These calculated values have been blurred a little, so none is exact

[approximate HSE06] β-Ga2O3, nearest-neighbour pair of one Sn atom in place of a host Ga atom and a single Fe atom replacing Ga: binding energy, neutral complex from neutral partners = 0.52 eV
[approximate HSE06] monoclinic HfO2, one Sc atom in place of a host Hf atom immediately neighbouring Ti at a site normally held by Hf (remark: the host may rearrange around Sc_Hf–Ti_Hf(+1)): transition level above valence band (+2/+1) = 0.16 eV
[approximate HSE06] wurtzite AlN, interstitial N atom adjacent to interstitial N: +1/0 thermodynamic level (from VBM) = 2.53 eV
[approximate HSE06] HfZrO4, Zn interstitial carrying total charge 0, ordered ferroelectric: migration barrier (along [1 0 0]) = 1.62 eV
[approximate r2SCAN] WS2 (P63/mmc), Ta migration by the interstitial mechanism, bulk 2H, charge 0, unpaired electrons: 5 (remark: If the spin changes on the way, to 1 unpaired electrons, the barrier in r2SCAN could be as low as 1.19 eV; If the spin changes on the way, to 1 unpaired electrons, the barrier in HSE06 could be as low as 1.63 eV; If the spin changes on the way, to 3 unpaired electrons, the barrier in r2SCAN could be as low as 1.25 eV; If the spin changes on the way, to 3 unpaired electrons, the barrier in HSE06 could be as low as 1.65 eV): long-range migration barrier (within the (0 0 1) plane) = 2.05 eV
[approximate HSE06] silicon, extra, interstitial hydrogen atom: depth of the +1/-1 level below the CBM = 0.28 eV
[approximate HSE06] α-quartz SiO2, B_Si substitutional defect adjacent to N occupying one O site: binding energy (positive if they attract) (B_Si(0) + N_O(0) → B_Si–N_O(0)) = 1.83 eV
[approximate r2SCAN] hcp Ru, interstitial C atom: energy barrier for diffusion (excluding formation) (along [0 0 1]) = 1.16 eV
[approximate HSE06] alpha-Al2O3 (R-3c), C_Al-Si_Al complex (remark: C_Al–Si_Al(-2) has rearranged away from the named sites; the host may rearrange around C_Al–Si_Al(-2); C_Al–Si_Al(-3) has rearranged away from the named sites; the host may rearrange around C_Al–Si_Al(-3)): E(-2/-3) − E_VBM = 6.21 eV
[approximate HSE06] bixbyite Y2O3, +5 state of Sb_int (remark: r2SCAN's barrier changed by -0.42 eV from the smaller supercell to the larger, so it may not be converged in the cell's size; In r2SCAN a form with the displaced host atom further from the guest, or the host further rearranged, lies up to 0.3 eV below the lowest compact form): kinetic barrier to long-range diffusion (in all three dimensions) = 1.87 eV
[approximate HSE06] zinc-blende InP, nearest-neighbour configuration of the Zn_In substitutional defect and Be on the In sublattice (remark: the host may rearrange around Be_In–Zn_In(0)): binding energy (positive if they attract) (between neutral defects) = 0.79 eV
[approximate HSE06] rock-salt MgO, F_O-H_i pair: complex binding energy for total charge 0 = 2.23 eV
[approximate HSE06] HfSiO4 (I41/amd), complex of La on the Hf site and a Ti atom occupying a Hf site: charge-neutral pair binding energy = 0.94 eV
[approximate HSE06] wurtzite GaN, P_N substitutional defect next to Fe occupying one Ga site: ε(+1/0) above the valence band maximum = 0.8 eV
[approximate HSE06] crystalline InGaZnO4, with Ga and Zn ordered in rows, Li substituting for Zn in the first coordination shell of the Sn_In substitutional defect: energy lowering upon pairing, Li_Zn(0) + Sn_In(+1) → Li_Zn–Sn_In(+1) = -0.06 eV
[approximate HSE06] β-Si3N4 (P63/m), Ge_Si-V_N complex: energy gain upon Ge_Si(0) + v_N(-1) → Ge_Si–v_N(-1) = 1.27 eV
[approximate HSE06] h-BN, complex of a Be_B substitution and Be substituting for B: Fermi-level-dependent binding energy at mid-gap = -1.15 eV
[approximate HSE06] cubic diamond (C), single S atom replacing C and a vacancy left by a missing C atom on neighbouring sites: binding energy (positive if they attract) (between neutral defects) = 10.91 eV
[approximate HSE06] SiGe, ordered as zinc blende (the real alloy is random), first-neighbour pair formed by the Sb-on-Si substitution and the P_Si substitutional defect (remark: P_Si(+1) can rearrange into a lower defect): binding energy (positive if they attract) (Fermi level at the conduction band's bottom) = 0.16 eV
[approximate r2SCAN] Pt (Fm-3m), Re on Pt moving with a neighbouring V_Pt, fcc: hopping barrier for long-range diffusion (in all three dimensions) = 2.57 eV
[approximate HSE06] sphalerite-type CdTe, complex of the H interstitial and a single Cd vacancy at nearest-neighbour separation: binding energy (positive if they attract) (between neutral defects) = 2.59 eV
[approximate r2SCAN] TiO2 (P42/mnm), interstitial Al [+3], rutile: migration barrier (along [0 0 1]) = 0.42 eV
[approximate r2SCAN] ZrSiO4, interstitially diffusing Hf in the +4 charge state, zircon-type: long-range migration barrier (along [0 0 1]) = 1.24 eV
[approximate HSE06] bulk 2H-WSe2, complex of a missing Se atom and a H_i interstitial: binding energy (positive if they attract) (v_Se(0) + H_i(+1) → v_Se–H_i(+1)) = 1.31 eV